Estimates from a network trained on simulations for materials that may not exist

When the Pmmn TaNi3(001)/P3221 SiO2(01-11) interface is calculated with ML-r²SCAN+rVV10 (remark: this method failed a lab check), the interfacial work of separation is 1.83 J/m^2. We ran ML-r²SCAN+rVV10 on the Fm-3m Ar(110)/P63mc PbI2(0001) [4H polytype] interface (remark: this method failed a lab check) and found that its interfacial work of separation is 0.12 J/m^2.